Surrogate-model predictions

Formula & Functional & Ideal work of separation (W_sep) [J/m^2] \\
\hline
YMg(110)/Y3Ge5(010) junction & estimated r2SCAN+rVV10 & 1.97 \\
Nb3Si2(100)/Pd7Se4(010) junction & estimated r2SCAN+rVV10 & 3.72 \\